Neural-network predictions for possibly hypothetical materials (not calculations).

Calculations on GaMnRuTa (#139) with ML-r2SCAN yield a slope of ln(magnetic moment) vs. ln(volume) of 1.18. Calculations on Ag3MnSe5 (#140) with ML-r2SCAN+rVV10 yield a F_vib(200 K) of -17.0 meV atom⁻¹. Calculations on Ce4AsP2Ni (Immm) with ML-r2SCAN+rVV10 yield a root-mean-square Fermi velocity of 1.30 ×10⁵ m/s. With ML-r2SCAN shifted to the HSE06 gap, we obtain for Mg3O11Sr4TeZn (#2) a static refractive index n(0) of 1.84. With ML-r2SCAN+U, we obtain for BaFeO6Os (#149) a predicted lowest direct bandgap of 0.50 eV. Calculations on rhombohedral Pt2Te3(0001)/tetragonal CrO2(100) with ML-r2SCAN+rVV10 yield a contact potential across the interface of -1.74 eV. Calculations on cubic Fe3O4(100)/bcc V(111) with ML-r2SCAN+rVV10 yield a contact potential across the interface of 0.60 eV. With ML-r2SCAN, we obtain for FeSn3 (#51) a largest principal plasma frequency of 4.54 eV. With ML-r2SCAN, we obtain for ordered Ba0.5Ca0.5ZnGa (#164) an optical reflectivity R at 650 nm of 56.7 %. Calculations on BeMn2Ni2 (#139) with ML-r2SCAN yield a F_vib(100 K) of 46.0 meV atom⁻¹. With ML-r2SCAN+U shifted to the HSE06 gap, we obtain for BiF6Y (#148) an energy at which direct absorption first reaches 10 per micrometre of 6.87 eV. With ML-r2SCAN, we obtain for Ni9Sc2Sn (#35) a largest principal plasma frequency of 3.15 eV. With ML-r2SCAN, we obtain for Ca5Pd6Y (#65) an imaginary dielectric function ε2(633 nm) of 8.1. Calculations on LaSc4Co5 (P4/mmm) with ML-r2SCAN yield an unscreened intraband plasma energy of 3.61 eV. Calculations on GeLa3OsZn8Zr (#12) with ML-r2SCAN yield a ħω of the lowest plasmon of 13.3 eV. Calculations on Rh2SbSr (#62) with ML-r2SCAN yield a lowest plasma frequency ωp of 1.98 eV.